Crystal  Space group  System  Theory  Remark  Result
Zr₃Ga₂Ca₃O₁₂  Ia-3d  -  ML-r²SCAN  -  hole eff. mass 5 mₑ
DyMnSi  Pnma  -  ML-r²SCAN  4f levels left out  estimated energy band gap 0.0 eV
amorphous gallium-zinc-silicon-selenium (16 at.% Ga, 10 at.% Zn, 12 at.% Si and 62 at.% Se)  -  -  ML-r²SCAN  a learned potential made the glass  dielectric constant κ (static) 9
(110) Pd₃La surface  Pm-3m  -  ML-r²SCAN  -  E_vac − E_F 3.6 eV
(10-11) Rb₂Si₄O₉ surface  P-62m  -  ML-r2SCAN+rVV10  -  ionization potential 5.0 eV
V11Cr4  R32  -  ML-r²SCAN  -  shear modulus of elasticity 54 GPa
Si  I4₁/amd  isolated W impurity  ML-r²SCAN  -  dissolution energy from the elemental solute 1.6 eV
bilayer InOBr  -  -  ML-r2SCAN+rVV10  this method failed a lab check  ideal work of separation 0.21 J/m2
In0.1875Ga0.8125As0.3125Sb0.6875/In0.1875Al0.8125As0.9375Sb0.0625 on InAs(001)  -  -  ML-HSE06+SOC  this method failed a lab check  conduction band offset of In₀.₁₈₇₅Al₀.₈₁₂₅As₀.₉₃₇₅Sb₀.₀₆₂₅ with respect to In₀.₁₈₇₅Ga₀.₈₁₂₅As₀.₃₁₂₅Sb₀.₆₈₇₅ 0.4 eV
Li₂La₂O₂TeSe  P4mm  selenium-site vacancy (VSe), in the growth that favours it most  ML-r2SCAN with HSE06 band edges  further charges may be stable  defect formation energy at mid-gap 0.1 eV
Ca4Ag2C  I41/amd  -  ML-r²SCAN  -  incompressibility 38 GPa
amorphous germanium-tellurium-selenium (31 at.% Ge, 45 at.% Te and 24 at.% Se)  -  -  ML-r2SCAN+rVV10  a learned potential made the glass  formation energy per atom 0.0 eV per atom
Ga₃Th₂LiN₆  C2/c  -  ML-PBEsol  -  estimated energy band gap 2.0 eV
a-Sn₁₈.₅Ga₁₂.₃In₅.₄O₆₃.₇  -  -  ML-r²SCAN  a learned potential made the glass  dielectric constant κ (static) 14
CaIr2O5  Pm  -  ML-r²SCAN  -  plasma energy ħω_p 1.9 eV
Pb₂Hg₃MgFr₆F₁₈  P31c  -  ML-r²SCAN  -  conduction-band effective mass 0.9 mₑ